compound; symmetry; case; method; heat of solution from its element [eV]
Te; C2/m; dilute Zr solute; ML-r2SCAN+rVV10; -2.34